Machine-learning estimates, not calculations

compound & space group & case & method & remark & result \\
\hline
diamond cubic Si & - & one Na atom in an interstitial position directly beside interstitial Na & surrogate HSE06 & shallow levels aren't counted & +2/0 charge-state transition energy above the VBM 0.98 eV \\
4H-SiC & P63mc & complex of Mg on the Si site and Sn replacing a C atom & ML-estimated HSE06 & shallow levels aren't counted & thermodynamic charge transition level (-1/-2) from the valence band 2.33 eV \\
o-HfO2 & Pca21 & Be at an interstitial site directly beside substitutional Li on the Hf site & ML-predicted HSE06 & - & binding energy (attraction positive) for Li_Hf(0) + Be_i(+2) → Li_Hf–Be_i(+2) 1.01 eV \\
α-quartz SiO2 & - & Nb on Si's site next to interstitial H & ML-estimated HSE06 & shallow levels aren't counted & transition level for 0/-1 relative to the VBM 5.96 eV \\
Ru & P63/mmc & tungsten migration by the vacancy mechanism, hcp, on Ru's site, paired with a vacancy of Ru & ML-r2SCAN & - & migration enthalpy 2.45 eV \\
zinc-blende BN & - & single Zn atom replacing B in the first coordination shell of one C atom in place of a host N atom & ML-HSE06 & shallow levels aren't counted & energy of the +2/+1 transition above the valence band top 0.38 eV \\
α-Al2O3 & - & substitutional Be on the Al sublattice paired with Fe on the Al site & ML-estimated HSE06 & - & equilibrium binding energy at the conduction band's bottom -0.73 eV \\
β-Ga2O3 & - & complex of Sn substituting for Ga and a N interstitial & ML-HSE06 & shallow levels aren't counted & ε(+3/+2) − E_V 0.86 eV \\
hexagonal La2O3 & - & nearest-neighbour configuration of F at a site normally held by O and the Ag-on-La substitution & ML-HSE06 & - & fixed-charge binding energy (q = -3) 0.52 eV \\
2H-WS2 & P63/mmc & H interstitial beside C in place of one W atom & ML-estimated HSE06 & - & equilibrium binding energy at the valence band's top 1.44 eV \\
wurtzite AlN & - & As at a N site next to Mn replacing an Al atom & estimated HSE06 & - & charge-neutral pair binding energy 1.03 eV \\
zinc-blende GaAs & - & substitutional La on the Ga sublattice paired with substitutional Mg on the Ga sublattice & ML-estimated HSE06 & - & energy lowering upon pairing, La_Ga(0) + Mg_Ga(-1) → La_Ga–Mg_Ga(-1) 0.02 eV \\
HfZrO4 & Pc & substitutional C on the Hf site with the N_O substitutional defect as its nearest neighbour, an ordered alloy & ML-estimated HSE06 & shallow levels aren't counted & +7/+5 level relative to the VBM 0.79 eV \\
CdTe & F-43m & Ar migration by the interstitial mechanism, zinc-blende, charge 0 & estimated HSE06 & - & migration barrier 0.74 eV \\
wurtzite ZnO & - & C in place of one O atom next to S at an O site & ML-estimated HSE06 & - & association energy for C_O(+4) + S_O(0) → C_O–S_O(+4) 0.79 eV \\
ZrO2 & - & mobile interstitial W in the +3 charge state, monoclinic & ML-r2SCAN & - & migration barrier 2.65 eV \\
CuAu-type InGaAs2 & - & complex of a Mn_Ga substitution and an extra, interstitial Co atom, an ordered alloy & ML-estimated HSE06 & - & binding energy (positive if they attract) (Mn_Ga(-1) + Co_i(+1) → Mn_Ga–Co_i(0)) 0.58 eV \\
bixbyite Y2O3 & - & Te substituting for O next to a W atom occupying an Y site & ML-HSE06 & shallow levels aren't counted & transition level above valence band (+7/+5) 0.11 eV \\
zinc-blende ZnSe & - & Se_Zn-Sr_Zn complex & ML-HSE06 & - & association energy for Se_Zn(0) + Sr_Zn(0) → Se_Zn–Sr_Zn(0) 0.34 eV \\
bixbyite In2O3 & - & Be_In-Zn_In complex & ML-HSE06 & shallow levels aren't counted & position of the 0/-1 level above the VBM 1.6 eV \\
wurtzite GaN & P63mc & one H atom in an interstitial position and the Co interstitial side by side & estimated HSE06 & shallow levels aren't counted & transition level for +3/+2 relative to the VBM 0.64 eV \\
SnO & P4/nmm & migration of interstitial Pt, tetragonal, charge 0 & surrogate r2SCAN & - & energy barrier for diffusion (excluding formation) 0.93 eV \\
bixbyite Sc2O3 & - & one S atom in place of a host O atom as a nearest neighbour of a vacancy on the O sublattice & ML-estimated HSE06 & shallow levels aren't counted & -1/-2 ionization level above the VBM 5.64 eV \\
diamond-cubic Ge & Fd-3m & Al_Ge-Mn_i complex & ML-estimated HSE06 & shallow levels aren't counted & thermodynamic charge transition level (+1/0) from the valence band 0.53 eV \\
beta-Si3N4 & - & Lu substituting for Si paired with Si at a N site & ML-HSE06 & - & energy gain upon Lu_Si(-1) + Si_N(+1) → Lu_Si–Si_N(0) 0.71 eV \\